# ML estimates for real and hypothetical materials

BaNi2Si2 (space group C2/m, no. 12)
functional: ML-r2SCAN
optical dielectric constant (imaginary part, 633 nm): 13.8

N17O7V16 (space group P1, no. 1)
functional: ML-r2SCAN
cohesive energy: 5.91 eV per atom

TaTiZn4 (space group F-43m, no. 216)
functional: ML-r2SCAN
bare Drude plasma energy: 3.16 eV

Ta6AlCu5SiGe (space group Amm2)
functional: ML-r2SCAN
bulk/shear modulus ratio: 1.86